Values estimated by a neural network for real and hypothetical materials (not simulated directly):

| crystal | space group | system | method | remark | result |
|---|---|---|---|---|---|
| Mn2FeBAs | Pbcn | - | ML-r2SCAN meta-GGA | - | density 6.91 g/cm³ |
| hexagonal CdSe(11-20)/cubic GaN(111)A | - | - | ML-r2SCAN+rVV10 with HSE06 band edges | - | conduction offset (film less substrate) -0.76 eV |
| MoW4V5 | P4/mmm, no. 123 | - | ML-r2SCAN meta-GGA | - | sunlight absorbed by an opaque piece 34.4 % |
| Pt2Ni3Ge | Cmmm, no. 65 | - | ML-r2SCAN meta-GGA | - | longitudinal sound speed 4.72 km/s |
| AuCu3Ba4 | Pmm2, no. 25 | - | ML-r2SCAN meta-GGA | - | sunlight absorbed by an opaque piece 43.6 % |
| NaSr6O6(O2) | P21/m | - | ML-DFT (PBEsol) | - | states at Fermi level 0.478 per eV per atom |
| BaO(100) contacted by hexagonal NbN(10-10) | - | - | ML-r2SCAN+rVV10 with HSE06 band edges | this method failed a lab check | hole barrier 0.49 eV |
| W8Eu4KCs3O32 | Pm, no. 6 | - | ML-r2SCAN+U shifted to the HSE06 gap | - | Abbe number 28.5 |
| WGe | P4/nmm, no. 129 | - | ML-r2SCAN meta-GGA | - | states at Fermi level 0.227 per eV per atom |
| MoHfSb2 | Pmm2, no. 25 | - | ML-r2SCAN meta-GGA | - | Poisson ratio 0.263 |
| Ca3Ba5S8 | R-3m, no. 166 | - | ML-r2SCAN and r2SCAN+rVV10 | - | refractive index 2.13 |
| AlNbO4 | C2/m | Bi on O's site, in the growth that favours it most | ML-r2SCAN with HSE06 band edges | further charges may be stable | formation energy with Fermi level at valence band top (charge 0) 3.85 eV |
| NiLaAs2O6 | R-3, no. 148 | T = 300 K | ML-r2SCAN+U | - | lattice thermal conductivity (c) 1.80 W/(m K) |
| MgNi2Hf2 | Cmmm, no. 65 | - | ML-r2SCAN meta-GGA | - | resistivity times mean free path along worst axis 23.3 ×10⁻¹⁶ Ω m² |
| BiCa2Ba2AsN | I4mm, no. 107 | - | ML-r2SCAN+rVV10 | - | reflectance (550 nm) 19.6 % |
| Fm-3m YN(100) on Fm-3m TiC(100) | - | - | ML-r2SCAN+rVV10 | - | shortest distance across 2.24 Å |